ML estimates for materials that may not exist

Ir (Fm3̄m, #225), isolated Sr solute atom by ML-DFT (r2SCAN) → E_sol relative to the pure solute element 3.53 eV